Machine-learning estimates, not calculations

Na at a site normally held by Hf and the Nb-on-Hf substitution on neighbouring sites in ferroelectric orthorhombic HfO2 was studied in surrogate HSE06, where its binding energy of the complex formed via Na_Hf(-1) + Nb_Hf(+1) → Na_Hf–Nb_Hf(0) equals 0.52 eV.

Within ML-predicted HSE06, substitutional Be on the Si site next to an extra Cr atom between lattice sites in 4H-SiC is found to have a binding energy of the complex formed via Be_Si(-2) + Cr_i(+1) → Be_Si–Cr_i(-1) of 2.17 eV.